{"formula": "trigonal Zn2SiC", "sg": "P-3m1", "xc": "ML-DFT-r2SCAN", "rms Fermi velocity [×10⁵ m/s]": 10.7}
{"formula": "orthorhombic Zr3Ni2Zn9", "sg": "Immm", "xc": "ML-DFT-r2SCAN", "rms Fermi velocity [×10⁵ m/s]": 3.42}
{"formula": "trigonal PaTaTi4V2As3C5", "sg": "P3m1", "xc": "ML-DFT-r2SCAN", "rms Fermi velocity [×10⁵ m/s]": 2.89}
{"formula": "orthorhombic InPd10Bi", "sg": "Pmmm", "xc": "ML-DFT-r2SCAN", "rms Fermi velocity [×10⁵ m/s]": 3.06}
{"formula": "orthorhombic ScNbRhGa", "sg": "Pmmm", "xc": "ML-DFT-r2SCAN", "rms Fermi velocity [×10⁵ m/s]": 4.47}
{"formula": "trigonal InOs2Zn3Si2", "sg": "P3m1", "xc": "ML-DFT-r2SCAN", "rms Fermi velocity [×10⁵ m/s]": 7.03}
{"formula": "W2NiPt3", "sg": "Pmmm", "xc": "ML-DFT-r2SCAN", "rms Fermi velocity [×10⁵ m/s]": 4.89}
{"formula": "orthorhombic Y6Hf5Ga", "sg": "Cmmm", "xc": "ML-DFT-r2SCAN", "rms Fermi velocity [×10⁵ m/s]": 2.27}
{"formula": "tetragonal SrCdAl3", "sg": "I-4m2", "xc": "ML-DFT-r2SCAN", "rms Fermi velocity [×10⁵ m/s]": 9.0}
{"formula": "cubic Ta6Co16V7", "sg": "Fm-3m", "xc": "ML-DFT-r2SCAN", "rms Fermi velocity [×10⁵ m/s]": 1.40}
{"formula": "monoclinic Sc4AsPTe2", "sg": "P2/m", "xc": "ML-DFT-r2SCAN", "rms Fermi velocity [×10⁵ m/s]": 4.62}
{"formula": "monoclinic Mg4Sc6Nb4CoNi", "sg": "Pc", "xc": "ML-DFT-r2SCAN", "rms Fermi velocity [×10⁵ m/s]": 2.04}
{"formula": "orthorhombic CaCuZn", "sg": "Pnma", "xc": "ML-DFT-r2SCAN", "rms Fermi velocity [×10⁵ m/s]": 5.88}
{"formula": "orthorhombic Ca4Ni2AsP3Pt6", "sg": "Amm2", "xc": "ML-DFT-r2SCAN", "rms Fermi velocity [×10⁵ m/s]": 3.54}
{"formula": "Mg4Al5Sn", "sg": "P4/mmm", "xc": "ML-DFT-r2SCAN", "rms Fermi velocity [×10⁵ m/s]": 11.5}
{"formula": "rhombohedral RhMg2", "sg": "R-3m", "xc": "ML-r²SCAN+rVV10", "rms Fermi velocity [×10⁵ m/s]": 7.00}
{"formula": "orthorhombic Mn4Ga5Bi", "sg": "Pmmm", "xc": "ML-DFT-r2SCAN", "rms Fermi velocity [×10⁵ m/s]": 4.62}
{"formula": "orthorhombic Y8TiCu6SbW", "sg": "Pmm2", "xc": "ML-DFT-r2SCAN", "rms Fermi velocity [×10⁵ m/s]": 2.32}
{"formula": "tetragonal Sc4RuFe", "sg": "P4/mmm", "xc": "ML-DFT-r2SCAN", "rms Fermi velocity [×10⁵ m/s]": 2.74}
{"formula": "tetragonal Ga2Au3ZnIn4", "sg": "P-4m2", "xc": "ML-DFT-r2SCAN", "rms Fermi velocity [×10⁵ m/s]": 10.6}
{"formula": "trigonal La2OCl", "sg": "P-3m1", "xc": "ML-DFT-r2SCAN", "rms Fermi velocity [×10⁵ m/s]": 3.12}
{"formula": "Sr3Y3LaS8", "sg": "R-3m", "xc": "ML-DFT-r2SCAN", "rms Fermi velocity [×10⁵ m/s]": 6.19}
{"formula": "cubic SrZr6In", "sg": "Pm-3", "xc": "ML-DFT-r2SCAN", "rms Fermi velocity [×10⁵ m/s]": 2.59}
{"formula": "monoclinic Ca3Ho2Ta2Sn2Rh6", "sg": "P2/m", "xc": "ML-DFT-r2SCAN", "rms Fermi velocity [×10⁵ m/s]": 3.04}
{"formula": "Ba2NiSn", "sg": "Cm", "xc": "ML-r²SCAN+rVV10", "rms Fermi velocity [×10⁵ m/s]": 2.66}
{"formula": "rhombohedral Sc2OI", "sg": "R-3m", "xc": "ML-DFT-r2SCAN", "rms Fermi velocity [×10⁵ m/s]": 2.58}
{"formula": "hexagonal PdIr3P4", "sg": "P63/m", "xc": "ML-DFT-r2SCAN", "rms Fermi velocity [×10⁵ m/s]": 3.67}
{"formula": "tetragonal Ni4Rh3Cu", "sg": "I4/mmm", "xc": "ML-DFT-r2SCAN", "rms Fermi velocity [×10⁵ m/s]": 3.61}
{"formula": "orthorhombic Ta9WRe3Ru2", "sg": "Imm2", "xc": "ML-DFT-r2SCAN", "rms Fermi velocity [×10⁵ m/s]": 5.74}
{"formula": "tetragonal Ti15Ga15Cu2Ni6Ir2", "sg": "I4/mmm", "xc": "ML-DFT-r2SCAN", "rms Fermi velocity [×10⁵ m/s]": 2.33}
{"formula": "tetragonal LaFe3Ag3Au8", "sg": "I-4m2", "xc": "ML-DFT-r2SCAN", "rms Fermi velocity [×10⁵ m/s]": 4.28}
{"formula": "tetragonal La2Pt4GaGe3", "sg": "P-4m2", "xc": "ML-DFT-r2SCAN", "rms Fermi velocity [×10⁵ m/s]": 5.05}